Q: What does ML-r2SCAN with HSE06 band edges give for a Mo3Ge/N-terminated diamond(001) Schottky contact (remark: this method failed a lab check)?
A: The EF − Ev at the interface is 1.9 eV.